Surrogate-model predictions

crystal, functional, remark, result
cubic SrMg(111) with a fcc Ni(100) overlayer, surrogate r2SCAN+rVV10, -, ideal work of separation (W_sep) 2.7 J/m^2
Pt(111)/MoO₂(010), surrogate r2SCAN+rVV10, "this method has passed no lab check, and failed one on pairs that react", separation work 0.91 J/m^2
paraelectric BaAl₂O₄(0001) with a hexagonal Ru(0001) overlayer, surrogate r2SCAN+rVV10, this method failed a lab check: work of separation, ideal work of separation (W_sep) 1.31 J/m^2
L21 Co₂FeAl(111) with a fcc Pd(110) overlayer, surrogate r2SCAN+rVV10, -, ideal work of separation (W_sep) 3.95 J/m^2
Co(0001)/Ga-ended Ti₂GaC(0001), surrogate r2SCAN+rVV10, "this method has passed no lab check, and failed one on pairs that react", separation work 3.87 J/m^2
orthorhombic ScAlN₂(010) [wurtzite (10-10)] with a hexagonal LaCu₂(101̄1) overlayer, surrogate r2SCAN+rVV10, this method failed a lab check: work of separation, ideal work of separation (W_sep) 1.8 J/m^2
aragonite-type LaBO₃(101) with a L12 Ni₃Si(110) overlayer, surrogate r2SCAN+rVV10, this method failed a lab check: work of separation, ideal work of separation (W_sep) 1.53 J/m^2
monoclinic Pd₇Se₂(101̄) with a η′-Cu₆Sn₅(001) overlayer, surrogate r2SCAN+rVV10, -, ideal work of separation (W_sep) 2.64 J/m^2
tetragonal CuMnAs(100) with a hexagonal NbSe₂(0001) overlayer, surrogate r2SCAN+rVV10, -, ideal work of separation (W_sep) 1.1 J/m^2
zinc-blende ZnTe(100) with a rock-salt NdSb(100) overlayer, surrogate r2SCAN+rVV10, this method failed a lab check: work of separation, ideal work of separation (W_sep) 0.92 J/m^2
tetragonal MgF₂(101) with an orthorhombic Co₂Si(001) overlayer, surrogate r2SCAN+rVV10, this method failed a lab check: work of separation, ideal work of separation (W_sep) 0.71 J/m^2
fcc Pt(100) with an orthorhombic FeAl₃Si₂(001) overlayer, surrogate r2SCAN+rVV10, -, ideal work of separation (W_sep) 5.2 J/m^2
body-centered tetragonal In(101) with a cubic La(111) overlayer, surrogate r2SCAN+rVV10, -, ideal work of separation (W_sep) 2.1 J/m^2
P-6m2 ZrTe(11-20) on Pnnm InS(010), surrogate r2SCAN+rVV10, this method failed a lab check: work of separation, ideal work of separation (W_sep) 1.44 J/m^2
L12 ThRh₃(100) with a hexagonal Re(101̄0) overlayer, surrogate r2SCAN+rVV10, -, ideal work of separation (W_sep) 5.14 J/m^2
hexagonal K₃Bi(0001) with a cubic LiZn(100) overlayer, surrogate r2SCAN+rVV10, this method failed a lab check: work of separation, ideal work of separation (W_sep) 0.55 J/m^2
orthorhombic PtF₄(010) with a hexagonal MoTe₂(0001) overlayer, surrogate r2SCAN+rVV10, -, ideal work of separation (W_sep) 0.57 J/m^2
tetragonal YB₄(100) with a hexagonal Sm(0001) overlayer, surrogate r2SCAN+rVV10, -, ideal work of separation (W_sep) 2.81 J/m^2
trigonal Ag₂F(011̄1) with a fcc Cu(110) overlayer, surrogate r2SCAN+rVV10, -, ideal work of separation (W_sep) 1.97 J/m^2
TiSi₂(010) (Fddd) with a tetragonal V₃B₂(100) overlayer, surrogate r2SCAN+rVV10, -, ideal work of separation (W_sep) 4.58 J/m^2
Sr(111)/TaN-ended Ta₂N(101̄1), surrogate r2SCAN+rVV10, "this method has passed no lab check, and failed one on pairs that react", separation work 1.74 J/m^2
orthorhombic MoO₃(100) with an orthorhombic Mo₂C(101) overlayer, surrogate r2SCAN+rVV10, this method failed a lab check: work of separation, ideal work of separation (W_sep) 2.51 J/m^2
trigonal CaMg₂N₂(0001) with a cubic K₂PdCl₆(110) overlayer, surrogate r2SCAN+rVV10, -, ideal work of separation (W_sep) 1.17 J/m^2
P-6m2 WN(10-10) on Fm-3m PbS(100), surrogate r2SCAN+rVV10, this method failed a lab check: work of separation, ideal work of separation (W_sep) 0.76 J/m^2